* Nb3Mo5 [P4/mmm], neutral Nb vacancy, Nb-rich: ML-r2SCAN E_form 3.72 eV
* rhombohedral C₁₄H₁₉IN₂ [R3]: ML-r2SCAN CBM effective mass 6.2 mₑ
* hexagonal K₂O₉Si₃Ti [P6₃/m]: ML-PBEsol formation energy -2.81 eV per atom
* monoclinic Bi₂IrMg₈O₁₄ [C2], neutral O vacancy (VO), under oxygen-rich conditions: ML-r²SCAN+rVV10 E_form 2.48 eV
* a-Ga₆Ge₁₀In₆Te₇₈: ML-r²SCAN+rVV10 (remark: a learned potential made the glass) modulus of elasticity in tension 21.3 GPa
* orthorhombic CuKS₄Y₂ [Cmcm]: ML-r²SCAN+rVV10 shear modulus G 35.6 GPa
* Fe(110)/diamond-type C(110): ML-r²SCAN+rVV10 with HSE06 band edges E_c − E_F at the interface 4.03 eV
* BiVTe [P21/c]: ML-r²SCAN+rVV10 shear modulus G 26.4 GPa
* tetragonal Pt₃Ge(112)/orthorhombic Au₂O₃(010) junction, fit 2: ML-r²SCAN+rVV10 (remark: this method failed a lab check) work of separation 2.76 J m-2
* monoclinic Bi₂Ge₄O₁₁ [C2/m], neutral O vacancy (VO), under oxygen-rich conditions: ML-r2SCAN E_form 3.31 eV
* CoPt3Bi8 [P2/m], (111) surface: ML-r²SCAN+rVV10 work function 4.30 eV
* Li4SnO4 [Cmcm]: ML-HSE06 electronic dielectric constant 2.94
* orthorhombic BiLaO₃ [Pnma], La diffusion via vacancies, ion charge: 2, path: the easiest: ML-r²SCAN on a learned potential's paths migration barrier 2.39 eV
* Ag₃Ta/a-SiO₂: ML-r2SCAN (remark: a learned potential made the glass) work of separation W_sep without relaxation 0.23 J m-2
* monoclinic CdIO₂Sb [P2₁/m]: ML-r2SCAN electronic dielectric constant 5.34
* Mo(100)/single-layer Bi₂Te₃ junction: ML-r²SCAN+rVV10 with HSE06 band edges (remark: this method failed a lab check) E_c − E_F at the interface -0.63 eV